Machine-learning estimates, not calculations

We ran estimated r2SCAN+rVV10 on hexagonal Pt2Ge (10-11)/monoclinic HfO2 (11-1) (remark: this method failed a lab check: work of separation) and found that its work of interfacial separation is 1.31 J/m2.